Estimated by a model fitted to DFT

According to estimated r2SCAN, Cr interstitial in charge state 0 in bulk 2H-WSe2 has an energy barrier for diffusion (excluding formation) of 1.03 eV.